Estimates from a network trained on simulations for real and hypothetical materials.

Q: What does ML-r²SCAN+rVV10 give for I4/mmm BaO2(001) on P63/mmc GaSe(0001) (remark: this method failed a lab check)?
A: The ideal work of separation (W_sep) is 0.31 J/m^2.

Q: What does ML-r²SCAN+rVV10 give for bilayer HfAgSb2Se6 (remark: this method failed a lab check)?
A: The work of adhesion (Wad) is 0.338 J/m^2.

Task: estimate the ML-DFT (r2SCAN) result for a neutral missing N atom in tetragonal Al2 Ga1 N3 in #119 (N-rich conditions).
Answer: E_f 5.20 eV

Task: estimate the ML-HSE06, on the structure from r²SCANh result for orthorhombic La2 O10 Pb5 S2 in #47.
Answer: high-frequency dielectric constant (HSE06) 4.86